Sr3Mo2W4O15 in Cmce, #64 by ML-r2SCAN meta-GGA → mean lattice thermal conductivity with one isotope of each element at 300 K by the Boltzmann equation in r2SCAN 5.3 W/(m K)
a-Ga0.16Ge0.26S0.58 by ML-HSE06 hybrid DFT (remark: a learned potential made the glass) → predicted gap without tail states 2.73 eV
Sr2MgZnSe2S2 in I-42m, #121 by ML-r2SCAN, without spin-orbit coupling, over all directions → electron effective mass 0.30 electron masses
a-Al0.48Mg0.3Si0.15Sr0.07O1.39 by ML-HSE06 hybrid DFT (remark: a learned potential made the glass) → predicted gap with tail states 5.07 eV